Machine-learning estimates, not calculations

Compound & Space group & Case & Theory & Remark & Result \\
\hline
bixbyite scandium oxide & - & Ge$_{\mathrm{i}}$ diffusion, +4 charge state & ML-predicted r2SCAN & - & migration barrier 2.07 eV \\
cubic indium oxide & - & N$_{\mathrm{i}}$–Ag$_{\mathrm{In}}$ pair & surrogate HSE06 & shallow levels aren't counted & (+2/+1) double donor level above the valence band 0.22 eV \\
3C-SiC & F-43m & B on C's site next to Ge on Si's site & surrogate HSE06 & - & binding energy of the complex (positive = bound) for B$_{\mathrm{C}}^{-1}$ + Ge$_{\mathrm{Si}}^{0}$ -> (B$_{\mathrm{C}}$–Ge$_{\mathrm{Si}}$)$^{-1}$ 0.1 eV \\
wurtzite AlN & P63mc & Mg on Al's site next to Si on N's site & ML-HSE06 & shallow levels aren't counted & (-1/-2) double acceptor level below the conduction band 2.17 eV \\